ML estimates

amorphous Si73La21Sc6 oxide
functional: an ML model of a learned potential
ρ: 3.2 g/cm3